Surrogate-model predictions

| Compound | Functional | Remark | Result |
|---|---|---|---|
| P213 PtAl(111) on P42/nmc Nb4O5(201) | surrogate r2SCAN+rVV10 | - | work of interfacial separation 2.28 J/m² |
| P42/mnm RuO2(100) on Pm-3m YbIn(100) | surrogate r2SCAN+rVV10 | - | work of interfacial separation 3.34 J/m² |
| rhombohedral BaTiO3(11-20) covered by monoclinic TaAs2(20-1) | surrogate r2SCAN+rVV10 | this method failed a lab check: work of separation | work of interfacial separation 0.82 J/m² |
| Nb(110) on GeO2(110) (rutile structure) | surrogate r2SCAN+rVV10 | this method failed a lab check: a work of adhesion's change between two substrates | work of separation (WoS) 2.41 J/m² |
| R-3c Ni3C(10-14) on P42/mnm SnO2(100) | surrogate r2SCAN+rVV10 | this method failed a lab check: work of separation | work of interfacial separation 1.9 J/m² |
| cubic SmRh(110) covered by tetragonal Nb4O5(100) | surrogate r2SCAN+rVV10 | - | work of interfacial separation 3.47 J/m² |
| hexagonal Zr5Al3C(10-10) covered by monoclinic ZrTe3(001) | surrogate r2SCAN+rVV10 | - | work of interfacial separation 1.5 J/m² |
| hexagonal MoTe2(0001) covered by hexagonal BaNiO3(10-10) | surrogate r2SCAN+rVV10 | - | work of interfacial separation 0.31 J/m² |
| cubic Y2C3(100) covered by orthorhombic HfGe2(010) | surrogate r2SCAN+rVV10 | - | work of interfacial separation 2.49 J/m² |
| cubic K2Te(110) covered by trigonal MgAl2C2(0001) | surrogate r2SCAN+rVV10 | - | work of interfacial separation 0.4 J/m² |
| rhombohedral Bi2Te2S(0001) covered by trigonal CaMg2Bi2(0001) | surrogate r2SCAN+rVV10 | - | work of interfacial separation 0.38 J/m² |
| TiSi2(010) [Fddd] covered by cubic SrPd2(111) | surrogate r2SCAN+rVV10 | - | work of interfacial separation 2.38 J/m² |
| cubic Cu3NbS4(100) covered by tetragonal TiAl3(001) | surrogate r2SCAN+rVV10 | this method failed a lab check: work of separation | work of interfacial separation 1.82 J/m² |
| Fm-3m LuS(100) on P213 RhSi(100) | surrogate r2SCAN+rVV10 | - | work of interfacial separation 2.18 J/m² |
| hexagonal Ti3AlC2(0001) covered by hexagonal Hf(0001) | surrogate r2SCAN+rVV10 | - | work of interfacial separation 4.41 J/m² |
| rhombohedral LaAlO3(11-20) covered by orthorhombic SrTa2O6(100) | surrogate r2SCAN+rVV10 | - | work of interfacial separation 3.21 J/m² |